Estimated by a model fitted to DFT

Q: What does ML-estimated r2SCAN+rVV10 give for an Ir2Si(100) [Pnma]/Ge(100) [Fd-3m] junction (remark: this method failed a lab check: work of separation)?
A: The ideal work of separation is 4.1 J/m^2.

Q: What does ML-estimated r2SCAN+rVV10 give for Fm-3m TiN(100) on P63/mmc Tb(10-10)?
A: The ideal work of separation is 2.3 J/m^2.

Task: estimate the ML-estimated r2SCAN+rVV10 result for an AgAlTe2(110) [I-42d]/C(111) [Fd-3m] junction.
Answer: ideal work of separation 2.1 J/m^2

Task: estimate the ML-estimated r2SCAN+rVV10 result for a VB(010) [Cmcm]/Ti5Si4(101) [P4_12_12] junction.
Answer: ideal work of separation 4.8 J/m^2

Q: What does ML-estimated r2SCAN+rVV10 give for a Sb2S3(100) [Pnma]/Cu2SiSe3(010) [Cc] junction?
A: The ideal work of separation is 0.3 J/m^2.

Task: estimate the ML-estimated r2SCAN+rVV10 result for a Co2FeAl(100) [Fm-3m]/TiIr3(100) [Pm-3m] junction.
Answer: ideal work of separation 6.2 J/m^2

Q: What does ML-estimated r2SCAN+rVV10 give for a Mo2N(001) [I4_1/amd]/InP(110) [F-43m] junction (remark: this method failed a lab check: work of separation)?
A: The ideal work of separation is 2.1 J/m^2.

Q: What does ML-estimated r2SCAN+rVV10 give for a LaZn(110) [Pm-3m]/Er(0001) [P6_3/mmc] junction?
A: The ideal work of separation is 2.2 J/m^2.

Task: estimate the ML-estimated r2SCAN+rVV10 result for I-42m Ag2BaGeS4(001) on P42/mnm CoF2(100).
Answer: ideal work of separation 0.6 J/m^2

Task: estimate the ML-estimated r2SCAN+rVV10 result for a SrPd5(10-10) [P6/mmm]/GaSe(0001) [P-6m2] junction (remark: this method failed a lab check: work of separation).
Answer: ideal work of separation 1 J/m^2

Task: estimate the ML-estimated r2SCAN+rVV10 result for a BaCeO3(001) [Pnma]/MgO(100) [Fm-3m] junction.
Answer: ideal work of separation 0.8 J/m^2

Task: estimate the ML-estimated r2SCAN+rVV10 result for Pnma NiSi(001) on P63/mmc Ho(10-10).
Answer: ideal work of separation 3.7 J/m^2

Q: What does ML-estimated r2SCAN+rVV10 give for a Sb2Te(0001) [P-3m1]/KDyS2(10-11) [R-3m] junction (remark: this method failed a lab check: work of separation)?
A: The ideal work of separation is 0.3 J/m^2.

Task: estimate the ML-estimated r2SCAN+rVV10 result for a Pt2B(10-10) [P6_3/mmc]/Mo3Ge(111) [Pm-3n] junction.
Answer: ideal work of separation 4.6 J/m^2

Q: What does ML-estimated r2SCAN+rVV10 give for a Pt(110) [Fm-3m]/Mg(0001) [P6_3/mmc] junction?
A: The ideal work of separation is 4.3 J/m^2.

Q: What does ML-estimated r2SCAN+rVV10 give for I4/m Nb5Se4(110) on Fm-3m ScSe(100)?
A: The ideal work of separation is 0.7 J/m^2.

Q: What does ML-estimated r2SCAN+rVV10 give for a TiAl(001) [P4/mmm]/CoSn(10-10) [P6/mmm] junction?
A: The ideal work of separation is 3.8 J/m^2.

Task: estimate the ML-estimated r2SCAN+rVV10 result for P63/mmc Mg(0001) on P63/m Ba4Ta2O9(0001) (remark: this method failed a lab check: work of separation).
Answer: ideal work of separation 0.3 J/m^2

Task: estimate the ML-estimated r2SCAN+rVV10 result for Nb(110) on InTaO4(−111) (wolframite structure) (remark: this method failed a lab check: a work of adhesion's change between two substrates).
Answer: ideal work of separation 2.6 J/m^2

Task: estimate the ML-estimated r2SCAN+rVV10 result for Fm-3m Fe3Al(100) on Fd-3m TiW(100) [bcc (100)].
Answer: ideal work of separation 4.6 J/m^2

Q: What does ML-estimated r2SCAN+rVV10 give for a LiZnP(110) [F-43m]/BaCu2O2(100) [I4_1/amd] junction?
A: The ideal work of separation is 1 J/m^2.

Q: What does ML-estimated r2SCAN+rVV10 give for Ga(010) on top of ZrO2(101) (tetragonal zirconia type) (remark: this method failed a lab check: a work of adhesion's change between two substrates)?
A: The ideal work of separation is 0.6 J/m^2.

Task: estimate the ML-estimated r2SCAN+rVV10 result for Pb(111) on top of molybdenum disilicide-type WSi2(101) (remark: this method has passed no lab check, and failed one on pairs that react).
Answer: ideal work of separation 1.4 J/m^2

Q: What does ML-estimated r2SCAN+rVV10 give for a CrB4(101) [Pnnm]/BaTiO3(100) [Amm2] junction (remark: this method failed a lab check: work of separation)?
A: The ideal work of separation is 1.8 J/m^2.